Q: What does ML-DFT-HSE06 give for a-Ga16Ge9Si10Se65 (remark: a learned potential made the glass)?
A: The estimated band gap excluding tail states is 2.3 eV.

Q: What does ML-r2SCAN+rVV10 give for BP [Imm2] (temperature: 300)?
A: The lattice contribution to the thermal conductivity at 300 K (directional average, single isotope per element, r2SCAN + BTE) is 309 W/mK.